Values estimated by a neural network for real and hypothetical materials.

ML-DFT (r2SCAN) predicts that rhombohedral Pd2ThLi2 in R-3m has a predicted Eg of 0.00 eV.